| Crystal | Symmetry | System | Functional | Remark | Acceptor level (1-/0) above E_v [eV] |
|---|---|---|---|---|---|
| MoOF₃ | #14 | O-on-F antisite | ML-r2SCAN with HSE06 band edges | further charges may be stable | 1.86 |
| SrSi₂O₅ | #64 | Al dopant on a Si site | ML-HSE | further charges may be stable | 0.74 |
| Sc₂O₂S | #194 | N dopant on an O site | ML-HSE | further charges may be stable | 0.31 |
| CaAl2O4 | P21/m | Li on Ca's site | ML-DD-RSH-CAM | further charges may be stable | 2.04 |
| Ag2BeSiS4 | I-4 | O on S's site | ML-DD-RSH-CAM | further charges may be stable | 3.24 |
| Bi₂Te₃ | #166 | Bi-on-Te antisite | ML-HSE | further charges may be stable | 0.03 |
| Mg₂SnSe₄ | #62 | N dopant on a Se site | ML-r2SCAN with HSE06 band edges | further charges may be stable | 0.51 |
| La₃Al₅S₁₂ | #230 | S-on-Al antisite | ML-HSE | further charges may be stable | 1.40 |
| Be₂GeSiP₄ | #82 | Ga dopant on a Ge site | ML-r2SCAN with HSE06 band edges | further charges may be stable | 0.05 |
| BiAlSe | #11 | Al monovacancy | ML-HSE | further charges may be stable | 0.29 |
| InSe₂ | #1 | N dopant on a Se site | ML-HSE | further charges may be stable | 0.62 |
| BaLa₂Se₄ | #63 | La monovacancy | ML-DD-RSH-CAM | further charges may be stable | 1.08 |
| Zn₄Si₃GeAs₈ | #14 | Zn-on-Ge antisite | ML-r2SCAN with HSE06 band edges | further charges may be stable | 0.03 |
| β-BaZrF₆ | - | Y dopant on a Ba site | ML-r2SCAN with HSE06 band edges | further charges may be stable | 8.36 |
| Cd₃ZnSe₄ | #215 | N dopant on a Se site | ML-HSE | further charges may be stable | 0.16 |
| SrTaSbO₆ | #163 | Ge dopant on a Ta site | ML-HSE | further charges may be stable | 1.15 |
| BaAgTmTe₃ | #11 | Ag-on-Ba antisite | ML-r2SCAN+rVV10 with HSE06 band edges | further charges may be stable; 4f levels left out | 0.00 |
| InP | #216 | Sn dopant on an In site | ML-HSE | further charges may be stable | 1.69 |
| YMgAlGeO₆ | #73 | Mg-on-Al antisite | ML-r2SCAN with HSE06 band edges | further charges may be stable | 1.37 |
| Ga₂Al₂As₂O₉ | #55 | C dopant on an As site | ML-r2SCAN with HSE06 band edges | further charges may be stable | 2.27 |
| Li6Ho(BO3)3 | P21/c | N on O's site | ML-r2SCAN with HSE06 band edges | further charges may be stable; 4f levels left out | 2.54 |
| BaSi₇N₁₀ | #7 | Al dopant on a Si site | ML-r2SCAN with HSE06 band edges | further charges may be stable | 1.20 |
| Ag2CuGeO4 | I-4 | Cu on Ge's site | ML-r2SCAN with HSE06 band edges | further charges may be stable | 1.12 |
| Na₅TaO₅ | #12 | Na monovacancy | ML-HSE | further charges may be stable | 0.90 |
| orthorhombic Sr₂ScGaO₅ | - | Mg dopant on a Sc site | ML-r2SCAN with HSE06 band edges | further charges may be stable | 0.91 |
| Ba₃MgUS₆ | #167 | Ba-on-Mg antisite | ML-HSE | further charges may be stable | 2.46 |
| LuSF | #129 | Mg dopant on a Lu site | ML-DD-RSH-CAM | further charges may be stable | 0.39 |
| TeO₂ | #43 | Cl dopant on an O site | ML-HSE | further charges may be stable | 3.04 |
| Zn₃Al₂Cr₁₂Se₂₄ | #119 | Zn-on-Al antisite | ML-HSE | further charges may be stable | 0.13 |
| BAs | #216 | Si dopant on an As site | ML-r2SCAN with HSE06 band edges | further charges may be stable | 0.07 |
| BaZnF₄ | #36 | Se dopant on a F site | ML-r2SCAN with HSE06 band edges | further charges may be stable | 3.10 |
| Ca₇Hf(BO₃)₆ | #148 | Si dopant on a B site | ML-r2SCAN with HSE06 band edges | further charges may be stable | 4.60 |